β-(AlxGa1−x)2O3 (x = 0.25)–β-AlxIn1−xGaO3 (x = 0.5) heterointerface, (001) orientation, at the in-plane lattice constant of β-Al1.5In0.25Ga0.25O3 by an ML model of a dielectric-dependent hybrid with spin–orbit coupling (remark: this method failed a lab check) => CBO (β-Al0.5In0.5GaO3 − β-Al0.5Ga1.5O3) -0.49 eV
HgAl2F6 (Fd-3m) by ML-HSE06 => estimated band-gap energy 4.79 eV